Rough figures, taken from calculations and perturbed at random

rock-salt magnesia, migration of the hydrogen interstitial, singly negative
functional: approximate DFT-r2SCAN
migration barrier (in all three dimensions): 0.91 eV